{"compound": "YTe on diamond(001)", "method": "ML-r2SCAN", "interfacial energy per unit area (γ_int) [J/m²]": 3.75}
{"compound": "AlIn8Au6 (2-1-13) surface", "space_group": "R-3", "method": "ML-r2SCAN", "WF [eV]": 4.30}
{"compound": "Ti7Ge2O12", "space_group": "C2/c", "method": "ML-r²SCAN+U", "effective mass of electrons [m_e]": 2.66}
{"compound": "MgMn2Si2O7", "space_group": "Fddd", "method": "ML-r2SCAN", "estimated E_gap [eV]": 2.58}
{"compound": "tetragonal ZnGa2S4(100) contacted by tetragonal CoPt(001)", "method": "ML-r²SCAN+rVV10 with HSE06 band edges", "remark": "this method failed a lab check", "electron injection barrier [eV]": 1.98}
{"compound": "ML MoS2 contacted by HfN(100)", "method": "ML-r²SCAN+rVV10 with HSE06 band edges", "remark": "this method failed a lab check", "electron injection barrier [eV]": 0.32}
{"compound": "Ir(111)/caesium chloride-type RuSi(110) interface", "method": "ML-r²SCAN+rVV10", "remark": "this method failed a lab check", "work of separation W_sep [J/m²]": 4.57}
{"compound": "SiScON glass (22.3 at.% Si, 16.2 at.% Sc, 46.7 at.% O and 14.8 at.% N)", "method": "ML-r2SCAN", "remark": "a learned potential made the glass", "energy of formation (E_form) [eV atom⁻¹]": -2.73}
{"compound": "HfO2 with a largely disordered Cd3Ca metal gate", "method": "ML-r2SCAN", "remark": "a learned potential made the glass", "unrelaxed Wad [J/m²]": 2.12}
{"compound": "silicon aluminum boron oxide glass (Al/(Si+Al+B) = 0.13, B/(Si+Al+B) = 0.13)", "method": "ML-r²SCAN+rVV10", "remark": "a learned potential made the glass", "formation energy relative to the pure elements [eV atom⁻¹]": -2.93}
{"compound": "Zn2Sr5Si4", "space_group": "P3m1", "method": "ML-r2SCAN", "bulk modulus [GPa]": 41.4}
{"compound": "C5H4", "space_group": "P21/m", "method": "ML-r2SCAN", "clamped-ion permittivity ε∞ computed with the r2SCAN functional": 3.22}
{"compound": "Pd2CuO3 (100) surface", "space_group": "C2/m", "method": "ML-RPBE", "E_ads(S) from RPBE [eV]": 0.07}
{"compound": "PdAs2 on O-terminated diamond(001)", "method": "ML-r²SCAN with HSE06 band edges", "remark": "this method failed a lab check", "electron injection barrier [eV]": 2.95}
{"compound": "non-crystalline Ti–Fe–B (65 at.% Ti, 27 at.% Fe and 8 at.% B)", "method": "ML-r2SCAN", "remark": "a learned potential made the glass", "material density [g/cm³]": 5.31}
{"compound": "chalcopyrite CaGeN2(001) contacted by monoclinic Ni3Sn4(001)", "method": "ML-r²SCAN+rVV10 with HSE06 band edges", "remark": "this method failed a lab check", "electron injection barrier [eV]": 2.45}